Approximate values: calculated results with some random noise added.

The vacancy formation energy E_f obtained with approximate DFT-r2SCAN for Va_{Ag}-mediated Ga_{Ag} diffusion in Ag (#225, fcc) is about 0.49 eV.
Approximate DFT-r2SCAN puts the vacancy formation energy E_f for W migration by the vacancy mechanism in Rh (Fm-3m, fcc, on Rh's site, paired with a vacancy of Rh) at about 2.33 eV.
With exchange and correlation described by approximate DFT-r2SCAN, the vacancy formation energy E_f for Si migration by the vacancy mechanism in Ta (Im-3m, bcc, on Ta's site, paired with a vacancy of Ta) is about 2.87 eV.
The approximate DFT-r2SCAN functional places the vacancy formation energy E_f for Va_{Nb}-mediated Mo_{Nb} diffusion in Nb (#229, bcc) at about 3.2 eV.
System: W migration by the vacancy mechanism in Pt (Fm-3m, fcc, on Pt's site, paired with a vacancy of Pt); functional: approximate DFT-r2SCAN; vacancy formation energy E_f: about 0.94 eV.
The short answer is that the approximate DFT-r2SCAN vacancy formation energy E_f for Va_{Rh}-mediated Sn_{Rh} diffusion in Rh (#225, fcc) is about 1.52 eV.
For Va_{Au}-mediated Ag_{Au} diffusion in Au (#225, fcc), the vacancy formation energy E_f at the approximate DFT-r2SCAN level of theory is 0.40 eV.
